Compound	Symmetry	Theory	Result
Rb6AgAs3Au2S12	#11	ML-r2SCAN+rVV10	orientation-averaged linear expansion coefficient α(300 K) 26.0 ×10⁻⁶ K⁻¹
RbCr2Te4	#166	ML-DFT-r2SCAN	orientation-averaged linear expansion coefficient α(300 K) 18.8 ×10⁻⁶ K⁻¹
YHf2AlN4	#8	ML-r2SCAN, quasi-harmonic to first order	α_V/3 at 300 K (r2SCAN) 6.3 ×10⁻⁶ K⁻¹
Zr5Se4	#87	ML-DFT-r2SCAN	orientation-averaged linear expansion coefficient α(300 K) 10.4 ×10⁻⁶ K⁻¹
La9B3As4O24	#4	ML-r2SCAN, quasi-harmonic to first order	α_V/3 at 300 K (r2SCAN) 6.6 ×10⁻⁶ K⁻¹
LaAsO4	P21/c	ML-DFT-r2SCAN	orientation-averaged linear expansion coefficient α(300 K) 7.6 ×10⁻⁶ K⁻¹
SrLa2O4	#227	ML-r2SCAN+rVV10, quasi-harmonic to first order	α_V/3 at 300 K (r2SCAN) 6.5 ×10⁻⁶ K⁻¹
YAsO4	#88	ML-r2SCAN, quasi-harmonic to first order	α_V/3 at 300 K (r2SCAN) 6.5 ×10⁻⁶ K⁻¹
ZrIrSb	#194	ML-r2SCAN+rVV10	orientation-averaged linear expansion coefficient α(300 K) 9.6 ×10⁻⁶ K⁻¹
BaHfZn2Cu2Se3S3	#9	ML-r2SCAN, quasi-harmonic to first order	α_V/3 at 300 K (r2SCAN) 10.5 ×10⁻⁶ K⁻¹
Mg3ZnFe12Sn8	#13	ML-r2SCAN, quasi-harmonic to first order	α_V/3 at 300 K (r2SCAN) 15.0 ×10⁻⁶ K⁻¹
BaNa2B5C5	Pmmn	ML-r2SCAN, quasi-harmonic to first order	α_V/3 at 300 K (r2SCAN) 8.9 ×10⁻⁶ K⁻¹
Ag2MgSiTe4	#82	ML-DFT-r2SCAN	orientation-averaged linear expansion coefficient α(300 K) 7.1 ×10⁻⁶ K⁻¹
HfZrRh2	Cmcm	ML-r2SCAN, quasi-harmonic to first order	α_V/3 at 300 K (r2SCAN) 7.7 ×10⁻⁶ K⁻¹
Ni7O8	Fm-3m	ML-r2SCAN, quasi-harmonic to first order	α_V/3 at 300 K (r2SCAN) 7.5 ×10⁻⁶ K⁻¹
CaGe3	#139	ML-DFT-r2SCAN	orientation-averaged linear expansion coefficient α(300 K) 22.0 ×10⁻⁶ K⁻¹
ZrTiMo4C6	P-6m2	ML-r2SCAN, quasi-harmonic to first order	α_V/3 at 300 K (r2SCAN) 5.1 ×10⁻⁶ K⁻¹
Zn3BeSi2O8	R3	ML-r2SCAN, quasi-harmonic to first order	α_V/3 at 300 K (r2SCAN) 1.7 ×10⁻⁶ K⁻¹
Cs2Ge2Bi6PbC14	#12	ML-r2SCAN+rVV10, quasi-harmonic to first order	α_V/3 at 300 K (r2SCAN) 11.1 ×10⁻⁶ K⁻¹
W2Co21P6	#225	ML-DFT-r2SCAN	orientation-averaged linear expansion coefficient α(300 K) 10.3 ×10⁻⁶ K⁻¹
Zn2SiO4	#2	ML-r2SCAN, quasi-harmonic to first order	α_V/3 at 300 K (r2SCAN) 3.5 ×10⁻⁶ K⁻¹
FNi3	#1	ML-r2SCAN, quasi-harmonic to first order	α_V/3 at 300 K (r2SCAN) 15.1 ×10⁻⁶ K⁻¹
Dy2Zr2C3	C2/m	ML-r2SCAN, quasi-harmonic to first order	α_V/3 at 300 K (r2SCAN) 6.2 ×10⁻⁶ K⁻¹
ScTiAu2	Cmcm	ML-r2SCAN, quasi-harmonic to first order	α_V/3 at 300 K (r2SCAN) 11.5 ×10⁻⁶ K⁻¹
Ti2InC MAX phase	-	ML-r2SCAN+rVV10, quasi-harmonic to first order	α_V/3 at 300 K (r2SCAN) 7.5 ×10⁻⁶ K⁻¹
LaNbC2	#166	ML-r2SCAN, quasi-harmonic to first order	α_V/3 at 300 K (r2SCAN) 9.5 ×10⁻⁶ K⁻¹
ScVCoB6	#51	ML-r2SCAN, quasi-harmonic to first order	α_V/3 at 300 K (r2SCAN) 6.3 ×10⁻⁶ K⁻¹
BaAgNO3F2	#160	ML-DFT-r2SCAN	orientation-averaged linear expansion coefficient α(300 K) 22.7 ×10⁻⁶ K⁻¹
CrO3	Pnma	ML-r2SCAN+rVV10	orientation-averaged linear expansion coefficient α(300 K) 22.5 ×10⁻⁶ K⁻¹
Gd2Bi4O9	#72	ML-DFT-r2SCAN	orientation-averaged linear expansion coefficient α(300 K) 6.5 ×10⁻⁶ K⁻¹
Li3Zn5Ru19	P4/mmm	ML-DFT-r2SCAN	orientation-averaged linear expansion coefficient α(300 K) 10.5 ×10⁻⁶ K⁻¹
LuAl2V3O12	#5	ML-r2SCAN, quasi-harmonic to first order	α_V/3 at 300 K (r2SCAN) 6.5 ×10⁻⁶ K⁻¹